TaGe₂(0001) deposited on K₂Se₃(110), fit 3 by ML-r2SCAN+rVV10 (remark: this method failed a lab check) -> work of separation 1.18 J/m²
Ba₄MnCdS₆ (P321) by ML-r2SCAN+rVV10 -> energy of formation -1.95 eV per atom